At the ML-r2SCAN level, tetragonal K₃Sr₂Cl₂F₅ (I4/mmm, #139) shows an atomisation energy per atom of 4.4 eV/atom.
At the ML-r²SCAN and r²SCAN+rVV10 level, monoclinic K₃FeGe₃MoSe₈ (C2/c, #15) shows an optical index n of 2.8.